Estimates for ideal, clean interfaces

Pm-3m VIr3(100) on P-6m2 NbN(10-12); estimated r²SCAN+rVV10; work of separation: 5.05 J/m²
P-3m1 MgI2(0001)/R-3c TeO3(01-12) junction; estimated r²SCAN+rVV10; work of separation: 0.34 J/m²
Im-3m Li(100)/Pnma Sr3GeO(010) junction; estimated r²SCAN+rVV10 (remark: this method failed a lab check: work of separation); work of separation: 1.03 J/m²
P4/mmm CoPt(001)/Pnnm PtO2(100) junction; estimated r²SCAN+rVV10 (remark: this method failed a lab check: work of separation); work of separation: 3.75 J/m²
P6_3/mcm Hf5Si3(10-11)/Pmn2_1 WTe2(001) junction; estimated r²SCAN+rVV10; work of separation: 1.26 J/m²
Fm-3m Co2MnGe(100)/P4/nmm BaHfN2(001) junction; estimated r²SCAN+rVV10 (remark: this method failed a lab check: work of separation); work of separation: 1.75 J/m²
Pbam Ru5Si3(010)/I4_1/a CaWO4(001) junction; estimated r²SCAN+rVV10 (remark: this method failed a lab check: work of separation); work of separation: 1 J/m²
P4/mmm K2PtCl4(001)/I4/mmm Ba2ZrS4(001) junction; estimated r²SCAN+rVV10; work of separation: 0.25 J/m²